ML-DFT (r2SCAN) predicts that a-B19Li20Ni61 (remark: a learned potential made the glass; the modulus is about 15% above a fully relaxed glass's) has a Young's modulus (Y) of 104 GPa.
ML-r2SCAN+rVV10 predicts that melt-quenched amorphous B0.51C0.31Si0.18 (mass density 2.609 g cm⁻³) (remark: a learned potential made the glass) has a Young's modulus (Y) of 295 GPa.